Surrogate-model predictions for possibly hypothetical materials (not calculations):

Calculations on Cu4H8C28I12N25 [P-1, no. 2] with ML-r2SCAN+rVV10 shifted to the HSE06 gap yield a static refractive index n(0) of 2.04.
With ML-r2SCAN shifted to the HSE06 gap, we obtain for NaPb(ZrO3)2 [Pmc21, no. 26] a static refractive index n(0) of 2.22.
Calculations on K2PbUO6 [Fm-3m, no. 225] with ML-r2SCAN shifted to the HSE06 gap + spin-orbit coupling yield a static refractive index n(0) of 2.17.
With ML-r2SCAN+rVV10 shifted to the HSE06 gap, we obtain for BS2F3 [C2/c, no. 15] a static refractive index n(0) of 1.83.
Calculations on Ga2Po5 [I4/m, no. 87] with ML-r2SCAN shifted to the HSE06 gap + spin-orbit coupling yield a static refractive index n(0) of 4.52.
With ML-r2SCAN shifted to the HSE06 gap, we obtain for Li5BS4 [Pmmn, no. 59] a static refractive index n(0) of 1.98.
With ML-r2SCAN shifted to the HSE06 gap, we obtain for NaYPH [P4/nmm] a static refractive index n(0) of 2.84.
With ML-r2SCAN+U shifted to the HSE06 gap, we obtain for CoWBO6 [P321, no. 150] a static refractive index n(0) of 2.34.
Calculations on C2H6NaISe [P21/c] with ML-r2SCAN+rVV10 shifted to the HSE06 gap yield a static refractive index n(0) of 1.77.
Calculations on Zn3In5CuPd3Se14 [P-4, no. 81] with ML-r2SCAN+rVV10 shifted to the HSE06 gap yield a static refractive index n(0) of 3.22.
With ML-r2SCAN+rVV10 shifted to the HSE06 gap, we obtain for C15H14Br2S [P-1, no. 2] a static refractive index n(0) of 1.88.
With ML-r2SCAN+U shifted to the HSE06 gap, we obtain for ZnGeFe4O8 [R-3] a static refractive index n(0) of 2.23.